{"compound": "InGaO3", "space_group": "R-3", "system": "Sn on In's site", "method": "ML-r2SCAN with HSE06 band edges", "remark": "further charges may be stable", "transition level above valence band (+1/0) [eV]": 3.4}